compound, space group, case, functional, remark, transition level ε(1+/0) measured from the VBM [eV]
ordered Mg₀.₅Zn₀.₅Se, Pna2₁, substitutional Er on the Mg site (Er_Mg), ML-r2SCAN+rVV10 with HSE06 band edges, further charges may be stable; 4f levels left out, 3.02
Nb₂LuRb₃O₈, P-3m1, substitutional Zr on the Lu site (Zr_Lu), ML-HSE, further charges may be stable, 4.91
ordered Mg₀.₁₂₅Cd₀.₈₇₅Te, F-43m, substitutional Hf on the Cd site (Hf_Cd), ML-r2SCAN+rVV10 with HSE06 band edges, further charges may be stable, 1.60
CdMgB₄O₈, Pmm2, O-site vacancy (V_O), ML-r2SCAN with HSE06 band edges, further charges may be stable, 3.44
TaON, P21/c, O vacancy, ML-DD-RSH-CAM, further charges may be stable, 2.76
ordered Sc₀.₇₅Ga₀.₂₅N, P-43m, N-site vacancy (V_N), ML-HSE, further charges may be stable, 2.81
LiNb3O8, Cmcm, W on Nb's site, ML-HSE, further charges may be stable, 3.68
C₉H₇NO₄Zn, C2/c, substitutional I on the O site (I_O), ML-r2SCAN+rVV10 with HSE06 band edges, further charges may be stable, 2.90
PdLi₂F₆, Fm-3m, Li interstitial (Liᵢ), ML-HSE, further charges may be stable, 3.21
Ta₂CuO₆, C2/m, substitutional F on the O site (F_O), ML-r2SCAN+rVV10 with HSE06 band edges, further charges may be stable, 2.85
MgCu₂SiSeS₃, Cm, substitutional vanadium on the Mg site, ML-r2SCAN with HSE06 band edges, further charges may be stable, 0.76
As₂Te₃, P-31c, H interstitial (Hᵢ), ML-HSE, further charges may be stable, 0.58
HgZn7Se8, F-43m, Se on Zn's site, ML-r2SCAN with HSE06 band edges, further charges may be stable, 0.49
Li₂PtI₆O₁₈, P3, H interstitial (Hᵢ), ML-HSE, further charges may be stable, 2.36
Al₆Ca₄O₁₃, I-43m, substitutional vanadium on the Al site, ML-r2SCAN with HSE06 band edges, further charges may be stable, 3.50
Sc2WO6, P42/mnm, S on O's site, ML-HSE, further charges may be stable, 1.42
PtO2N2, R-3m, interstitial Li, ML-r2SCAN+rVV10 with HSE06 band edges, further charges may be stable, 2.63
Cs2AgMg2F7, I4/mmm, F vacancy, ML-HSE, further charges may be stable, 4.02
ordered GaSb₀.₁₂₅As₀.₈₇₅, F-43m, substitutional Si on the Ga site (Si_Ga), ML-r2SCAN with HSE06 band edges, further charges may be stable, 0.92
Sr23Hf4VO32, Cmmm, N on O's site, ML-HSE, further charges may be stable, 0.38
Ba2AgAlS4, P21/c, Cl on S's site, ML-DD-RSH-CAM, further charges may be stable, 3.34
Ti₂DyNaO₆, Pmn2₁, O-site vacancy (V_O), ML-r2SCAN with HSE06 band edges, further charges may be stable; 4f levels left out, 3.98
GaInO₃, R-3, substitutional Si on the Ga site (Si_Ga), ML-HSE, further charges may be stable, 3.42
WSrZn₂O₆, C2/m, Zn-on-Sr antisite (Zn_Sr), ML-r2SCAN with HSE06 band edges, further charges may be stable, 1.06
ScCuO₂, R-3m, Sc-site vacancy (V_Sc), ML-r2SCAN with HSE06 band edges, further charges may be stable, 0.30
Hg₂MgSe₃, Imm2, substitutional F on the Se site (F_Se), ML-HSE, further charges may be stable, 0.97
NbCu₂KSe₄, Ama2, substitutional Sc on the Cu site (Sc_Cu), ML-DD-RSH-CAM, further charges may be stable, 1.87
Ge₃N₄, P6₃/m, substitutional P on the N site (P_N), ML-HSE, further charges may be stable, 0.91
DyPS₄, I4₁/acd, S interstitial (Sᵢ), ML-DD-RSH-CAM, further charges may be stable; 4f levels left out, 1.05
ZnCdGe₂P₄, I-4, substitutional In on the Cd site (In_Cd), ML-r2SCAN with HSE06 band edges, further charges may be stable, 1.81
Al₈In₃BP₁₂, P1, In-on-B antisite (In_B), ML-HSE, further charges may be stable, 0.01
ZrMg₆O₈, Fm-3m, O interstitial (Oᵢ), ML-HSE, further charges may be stable, 1.04